Estimated by a model fitted to DFT

[ML-estimated HSE06] monoclinic HfO2, nearest-neighbour pair of an empty Hf lattice site and one O atom in an interstitial position (remark: shallow levels aren't counted): ε(0/-2) measured down from the conduction band edge = 3.71 eV
[estimated HSE06] diamond, Ge on C's site next to interstitial N (remark: shallow levels aren't counted): ε(+1/0) measured down from the conduction band edge = 3.55 eV
[surrogate HSE06] HfZrO4 (Pc), F occupying one O site in the first coordination shell of B at a site normally held by Zr, an ordered alloy (remark: shallow levels aren't counted): transition level below conduction band (0/-2) = 0.45 eV
[estimated HSE06] wurtzite AlN, extra, interstitial C atom beside an As atom occupying an Al site (remark: shallow levels aren't counted): charge transition level (0/-1) below the conduction band minimum = 1.28 eV